Rough figures, taken from calculations and perturbed at random.

Checked the approximate PBE0 double donor level (+2/+1) above E_v for the H(i)-V(Y) complex in cubic yttria (Ia-3, #206) (remark: the host may rearrange around v_Y–H_i(+2); the host may rearrange around v_Y–H_i(+1)) and got 0.82 eV.
If approximate DFT (r2SCAN) is used for a vacancy of Ti next to interstitial H in rutile TiO2 (P42/mnm) (remark: sensitive to the host's soft mode; the host may rearrange around v_Ti–H_i(+1)), the resulting transition level (+1/-3) above E_v is 0.4 eV.
The approximate PBE0 value of the acceptor level (0/-1) above E_v for N(O) in β-gallium(III) oxide (C2/m, #12) is 2.9 eV.
For F on O's site next to Zn on Al's site in alpha-Al2O3 (R-3c), the transition level (0/-2) above E_v expected from approximate DFT (r2SCAN) is 7.00 eV.
The entry for the Sc(Al)-Sc(Al) complex in aluminum nitride records the approximate PBE0 acceptor level (0/-1) above E_v as about 5.7 eV.
As for S on O's site next to a vacancy of O in beta-Ga2O3 (C2/m) (remark: S_O–v_O(+6) may not be converged; the host may rearrange around S_O–v_O(+6)), the transition level (+6/+4) above E_v with approximate PBE0 comes out at about 0.64 eV.
The transition level (+1/-1) above E_v obtained with approximate DFT (r2SCAN) for the Ta(Zr)-Ge(Zr) complex in m-zirconium dioxide is about 3.3 eV.
For Be on B's site next to Mg on B's site in h-BN (P63/mmc) (remark: Be_B–Mg_B(-1) has rearranged away from the named sites; Be_B–Mg_B(-2) has rearranged away from the named sites), the approximate DFT (r2SCAN) double acceptor level (-1/-2) above E_v is about 1.86 eV.
Entry for the Zn(Ga)-Mg(Ga) complex in β-gallium(III) oxide (remark: the host may rearrange around Mg_Ga–Zn_Ga(+1)): approximate DFT (r2SCAN) donor level (+1/0) above E_v = about -0.20 eV.
[approximate DFT (r2SCAN)] The transition level (+2/0) above E_v for a vacancy of N next to interstitial H in Si2N2O (Cmc21) (remark: v_N–H_i(0) can rearrange into a lower defect; v_N–H_i can rearrange into a lower defect) is about 0.69 eV.
According to approximate hybrid DFT (HSE06), the acceptor level (0/-1) above E_v for the H(i)-Mg(Si) complex in 4H-silicon carbide (P63mc, #186) equals 1.0 eV.
The transition level (-2/-4) above E_v obtained with approximate DFT (r2SCAN) for the C(O)-C(O) complex in hafnia (Pca21, #29) (remark: a level of C_O–C_O may be missing) is 4.1 eV.
The predicted double acceptor level (-1/-2) above E_v for the Ti(Al)-Si(Al) complex in aluminum nitride (remark: at or just beyond a band edge in HSE06), using approximate hybrid DFT (HSE06), is 5.4 eV.
